Values estimated by a neural network for possibly hypothetical materials (not simulated directly)

- amorphous Al79Ag10Ca11 oxide: ML-r2SCAN with HSE06's shift (remark: a learned potential made the glass; this method failed a lab check) predicted Tauc gap 4.7 eV
- Er (10-10)/CaO (100): ML-r2SCAN+rVV10 with HSE06 band edges (remark: this method failed a lab check; 4f levels left out) electron barrier 0.8 eV
- monolayer GaSe supported on Re (0001): ML-r2SCAN+rVV10 with HSE06 band edges (remark: this method failed a lab check) electron barrier 0.7 eV
- YPt3 contact to diamond (100): ML-r2SCAN with HSE06 band edges (remark: this method failed a lab check) electron barrier 4.4 eV
- Lu3B5O12 (P21): ML-r2SCAN electronic permittivity by r2SCAN 3.4
- amorphous hafnium zirconium oxynitride (Zr/(Hf+Zr) = 0.26, N/(N+O) = 0.5): ML-r2SCAN+rVV10 (remark: a learned potential made the glass) density 8.9 g/cm³
- V2CSe2 (R-3m): ML-r2SCAN shear modulus 32 GPa
- SiO2(NO2)(NO3) (R-3m): ML-r2SCAN+rVV10 hole mass 5 m_e
- GaAs/In0.3125Al0.6875As on InAs(001): ML-HSE06 with spin–orbit coupling (remark: this method failed a lab check) electron barrier from the first layer into the second 0.7 eV
- amorphous Ge0.35Sb0.27Se0.2S0.18: ML-r2SCAN+D3 (remark: a learned potential made the glass) formation energy -0.1 eV/atom
- In0.9375Ga0.0625P0.5Sb0.5/AlAsSb (87.5% Sb) heterojunction grown on Al0.8125Ga0.1875Sb(001): ML-HSE06 with spin–orbit coupling (remark: this method failed a lab check) hole barrier from the first layer into the second 0.1 eV
- Mg2CrNi2Mo2Ru (P3m1): ML-r2SCAN bulk modulus 158 GPa
- InP/InAs0.3125P0.6875 on AlAs0.8125P0.1875(110): ML-HSE06 with spin–orbit coupling (remark: this method failed a lab check) electron barrier from the first layer into the second -0.1 eV
- Nb3YC3 (P42/mnm): ML-r2SCAN predicted band gap 0.0 eV
- InAlP (81.25% In)/InGaP (62.5% In) heterojunction grown on Ge(110): ML-HSE06 with spin–orbit coupling (remark: this method failed a lab check) hole barrier from the first layer into the second 0.0 eV
- Dy2CdS2O14Te2 (P-1): ML-r2SCAN+U and HSE06 static dielectric constant 10
- HfNi2O4 (P41): ML-HSE06 electronic permittivity 4.4
- Ga3Tl2Li3Rb4F18 (P-3m1): ML-DD-r2SCANH with spin-orbit coupling predicted band gap 8.6 eV
- a-SiO2 covered by Mo3Ir: ML-r2SCAN (remark: a learned potential made the glass) unrelaxed work of separation 1.6 J/m²
- a-Al2O3 covered by largely disordered W3La: ML-r2SCAN (remark: a learned potential made the glass; this method failed a lab check) effective work function 3.4 eV
- AlEr2 (Pnma): ML-r2SCAN formation energy -0.3 eV/atom
- Os (0001)/TiAl-terminated antiperovskite-structured Ti3AlC (001) interface: ML-r2SCAN+rVV10 (remark: this method failed a lab check) work of separation 4.5 J/m²
- Cu2Y2O2SeS (P4mm): ML-r2SCAN shear modulus 43 GPa
- Si (100)/Bi4Ge3O12 (100) interface: ML-r2SCAN+rVV10 with HSE06 band edges valence offset (film less substrate) 2.4 eV
- ScRe2 contact to Cd2SeTe (001): ML-r2SCAN interface energy 0.2 J/m²
- amorphous SiO2/HfO2 with a mixed-oxide dipole layer (75% Ho, 25% Sc): ML-r2SCAN (remark: a learned potential made the glass; this method failed a lab check; the HfO2 is largely crystalline) threshold shift -0.30 V
- W2NiO7 (P-43m): ML-r2SCAN+U electron effective mass 1.8 m_e
- Hg6RaP6Se21 (R-3), temperature: 300 K: ML-r2SCAN+rVV10 isotopically pure lattice thermal conductivity 0.3 W/(m K)
- MnTl2F6 (P63mc), (10-10) slab, from the bulk band edges: ML-r2SCAN+U ionization potential 7.2 eV
- CdZn3Sb4 (P21): ML-r2SCAN+rVV10 formation energy -0.1 eV/atom
- amorphous Se0.38As0.34Ga0.18Sb0.1: ML-r2SCAN with HSE06's shift (remark: a learned potential made the glass; this method failed a lab check) predicted Tauc gap 1.1 eV
- Ho2CTe (R-3m): ML-r2SCAN+rVV10 shear modulus 68 GPa